In28Ga3BAt48 (P-1, no. 2) was studied in ML-r2SCAN meta-GGA, where its elastic modulus equals 14.5 GPa.

Within ML-r²SCAN+rVV10, Y6Co2Al (Immm, no. 71) is found to have an elastic modulus of 81 GPa.